At the ML-r2SCAN level, BaSr7LiMg7 (P42/mmc) shows an electron-phonon resistivity at 300 K of 35.5 μΩ cm.